Machine-learning estimates, not calculations

At the ML-predicted HSE06 level, Li at a site normally held by Al as a nearest neighbour of a single Al vacancy in w-AlN (remark: shallow levels aren't counted) shows a ε(-1/-2) above the valence band maximum of 2.27 eV.